Estimated by a model fitted to DFT

Formula, Symmetry, System, Method, Remark, Result
sapphire (aluminum oxide), -, complex formed by the vanadium interstitial and Sb on the Al site, ML-estimated HSE, -, binding energy (positive if they attract) (Sb_Al(+2) + vanadium_i(+1) → Sb_Al–vanadium_i(+3)) -0.47 eV
rhombohedral LAO, -, complex formed by Zn on the La site and Zn on the La site, surrogate HSE, -, binding energy (positive if they attract) (between neutral defects) 0.68 eV
sinoite (disilicon dinitride oxide), -, complex formed by the H interstitial and Ca on the Si site, ML-HSE, shallow levels aren't counted, transition level above valence band (0/-1) 1.51 eV
rutile germania, "P4_2/mnm, No. 136", complex formed by La on the Ge site and In on the Ge site, ML-estimated HSE, -, binding energy (positive if they attract) (Fermi level at the valence band's top) 0.7 eV